Surrogate-model predictions

According to ML-estimated r2SCAN+rVV10, P4/mmm CoPt(001) on P6/mmm YSi2(10-11) has an ideal work of separation of 3.9 J m-2.